Rough figures, taken from calculations and perturbed at random

With approximate HSE06, we obtain for Zr on In's site next to a vacancy of O in bixbyite In2O3 in Ia-3 a transition level above valence band (+2/+1) of 2 eV.
Calculations on a vacancy–C defect pair (V_{N}–C_{N}) in zinc-blende BN with approximate HSE06 (remark: C_N–v_N can rearrange into a lower defect) yield a transition level above valence band (+2/+1) of 1.4 eV.
With approximate HSE06, we obtain for Al on Zr's site next to Ga on Hf's site in HfZrO4 in Pc (an ordered alloy) (remark: the host may rearrange around Al_Zr–Ga_Hf(0)) a transition level above valence band (0/-2) of 1.28 eV.
With approximate HSE06, we obtain for a Sb–C defect pair (Sb_{Si}–C_{Si}) in diamond cubic Si a transition level above valence band (+1/0) of 1.19 eV.
With approximate HSE06, we obtain for a H–vacancy defect pair (H_{i}–V_{W}) in 2H-WS2 in P63/mmc, #194 a transition level above valence band (-1/-2) of 1.08 eV.
With approximate HSE06, we obtain for Sn on Ga's site next to a vacancy of Ga in InGaZnO4 in P2/m (an ordered alloy) (remark: the host may rearrange around Sn_Ga–v_Ga(+1)) a transition level above valence band (+1/-2) of 1.27 eV.
With approximate HSE06, we obtain for a F–Be defect pair (F_{i}–Be_{Ga}) in wurtzite GaN (remark: Be_Ga–F_i can rearrange into a lower defect) a transition level above valence band (-1/-2) of 1.86 eV.
With approximate HSE06, we obtain for a N–Sc defect pair (N_{i}–Sc_{Al}) in wurtzite AlN in P63mc, #186 a transition level above valence band (+2/+1) of 0.34 eV.